Machine-learning estimates, not calculations

With surrogate r²SCAN+rVV10, we obtain for an YGe$_{3}$(001) (Cmcm)/SrBiO$_{3}$(011) (P2$_{1}$/c) stack (remark: this method failed a lab check: work of separation) an ideal work of separation of 2.11 J/m^2.